Approximate values: calculated results with some random noise added.

The approximate HSE 2D migration barrier in the (0 0 1) plane for nickel hopping between interstitial positions in wurtzite BeO (P6$_{3}$mc, neutral) is about 0.00 eV.
What does approximate HSE give for the binding energy of the complex for neutral defects (isolated defects minus complex) of a nearest-neighbor V$_{Be}$–H$_{i}$ pair in wurtzite BeO? 7.65 eV.
Entry for the scandium(III) telluride (001)/aluminum fluoride (10$\bar{1}$4) heterointerface: approximate r2SCAN+rVV10 with HSE06 band edges conduction-band offset (Sc$_{2}$Te$_{3}$ minus AlF$_{3}$) = about -2.23 eV.
Q: What is the approximate HSE E(0/−1) - E$_{VBM}$ for a nearest-neighbor Ga$_{Mg}$–V$_{O}$ pair in MgO? A: 6.0 eV.
